Estimated by a model fitted to DFT

We ran surrogate r2SCAN+rVV10 on Pm-3m TiRu(100) on P63/mmc LiO(10-12) (remark: this method failed a lab check: work of separation) and found that its work of separation (WoS) is 8.23 J/m2.

We ran surrogate r2SCAN+rVV10 on a cubic ZrRu(100)/rhombohedral BaTiF6(11-20) stack (remark: this method failed a lab check: work of separation) and found that its work of separation (WoS) is 1.61 J/m2.

We ran surrogate r2SCAN+rVV10 on a cubic YbHg(110)/tetragonal TiAlN2(001) [rock salt (100)] stack and found that its work of separation (WoS) is 1.72 J/m2.

When a hexagonal Y5Ge3(10-10)/orthorhombic VB(111) stack is calculated with surrogate r2SCAN+rVV10, the work of separation (WoS) is 3.11 J/m2.

When a tetragonal TmOI(001)/orthorhombic BeO2H2(011) stack is calculated with surrogate r2SCAN+rVV10, the work of separation (WoS) is 0.22 J/m2.

We ran surrogate r2SCAN+rVV10 on a cubic PrB6(111)/hexagonal Sc2O2S(0001) stack (remark: this method failed a lab check: work of separation) and found that its work of separation (WoS) is 0.98 J/m2.

When a tetragonal MoSi2(001)/tetragonal MgH2(101) stack is calculated with surrogate r2SCAN+rVV10 (remark: this method failed a lab check: work of separation), the work of separation (WoS) is 1.38 J/m2.

We ran surrogate r2SCAN+rVV10 on a monoclinic Nb2Se(001)/tetragonal ZrH2(101) stack and found that its work of separation (WoS) is 1.35 J/m2.

We ran surrogate r2SCAN+rVV10 on Y(0001) on top of Co-terminated CoSi(111) (remark: this method has passed no lab check, and failed one on pairs that react) and found that its interfacial cleavage energy is 3.6 J/m2.

We ran surrogate r2SCAN+rVV10 on P-3m1 Sc2C(0001) on Im-3m Li(100) and found that its work of separation (WoS) is 1.36 J/m2.

We ran surrogate r2SCAN+rVV10 on a cubic ScAl3(110)/tetragonal FeNi(100) stack and found that its work of separation (WoS) is 3.62 J/m2.

We ran surrogate r2SCAN+rVV10 on Fm-3m YH2(110) on Cmc21 BaZnF4(010) (remark: this method failed a lab check: work of separation) and found that its work of separation (WoS) is 0.98 J/m2.

When NiAl(110) on top of VSi2(0001) is calculated with surrogate r2SCAN+rVV10 (remark: this method has passed no lab check, and failed one on pairs that react), the interfacial cleavage energy is 3.3 J/m2.

We ran surrogate r2SCAN+rVV10 on a monoclinic TaSe3(001)/cubic Nb3Al2C(110) stack and found that its work of separation (WoS) is 1.85 J/m2.

We ran surrogate r2SCAN+rVV10 on a tetragonal ZrAl3(001)/tetragonal BiOF(001) stack (remark: this method failed a lab check: work of separation) and found that its work of separation (WoS) is 1.03 J/m2.

We ran surrogate r2SCAN+rVV10 on R-3m As(0001) on Pm-3n V3Ge(111) and found that its work of separation (WoS) is 3.16 J/m2.

We ran surrogate r2SCAN+rVV10 on an orthorhombic NiB(010)/hexagonal YSi2(11-20) stack and found that its work of separation (WoS) is 2.03 J/m2.

When a cubic PbSe(100)/tetragonal MgF2(100) stack is calculated with surrogate r2SCAN+rVV10, the work of separation (WoS) is 0.25 J/m2.

We ran surrogate r2SCAN+rVV10 on Fm-3m PbSe(100) on I-42m Ag2BaGeS4(001) and found that its work of separation (WoS) is 0.39 J/m2.

We ran surrogate r2SCAN+rVV10 on a rhombohedral PtCoO2(0001)/hexagonal LaCu2(10-11) stack and found that its work of separation (WoS) is 4.61 J/m2.

When a hexagonal YCo5(0001)/cubic InP(111)A stack is calculated with surrogate r2SCAN+rVV10 (remark: this method failed a lab check: work of separation), the work of separation (WoS) is 2.82 J/m2.

We ran surrogate r2SCAN+rVV10 on I4/m Ta4N5(100) on P-31m InSiTe3(0001) (remark: this method failed a lab check: work of separation) and found that its work of separation (WoS) is 1.33 J/m2.

We ran surrogate r2SCAN+rVV10 on a cubic Rb2O(111)/cubic LiI(110) stack and found that its work of separation (WoS) is 0.26 J/m2.

When a SiO2(001) (P4_12_12)/cubic RuGe(100) stack is calculated with surrogate r2SCAN+rVV10, the work of separation (WoS) is 1.82 J/m2.

We ran surrogate r2SCAN+rVV10 on a cubic InTe(110)/cubic Nb3Ge(110) stack and found that its work of separation (WoS) is 2.57 J/m2.

When a cubic ZrRu(100)/monoclinic Pt3Si(11-1) stack is calculated with surrogate r2SCAN+rVV10, the work of separation (WoS) is 4.64 J/m2.

When Fm-3m YSb(100) on P63/mmc Os(0001) is calculated with surrogate r2SCAN+rVV10, the work of separation (WoS) is 2.56 J/m2.

When Pt(111) on AlF3(10−10) (rhombohedral trifluoride structure) is calculated with surrogate r2SCAN+rVV10 (remark: this method failed a lab check: a work of adhesion's change between two substrates), the interfacial cleavage energy is 0.28 J/m2.

When a tetragonal HfH2(101)/cubic LaTe(100) stack is calculated with surrogate r2SCAN+rVV10, the work of separation (WoS) is 1.02 J/m2.

We ran surrogate r2SCAN+rVV10 on a cubic VH2(111)/cubic V(110) stack and found that its work of separation (WoS) is 4.38 J/m2.

We ran surrogate r2SCAN+rVV10 on Ir(001) on top of Ta-terminated Ta2N(0001) (remark: this method has passed no lab check, and failed one on pairs that react) and found that its interfacial cleavage energy is 7.61 J/m2.

We ran surrogate r2SCAN+rVV10 on Pm-3m ThRh3(110) on I4/mmm In(001) and found that its work of separation (WoS) is 3.5 J/m2.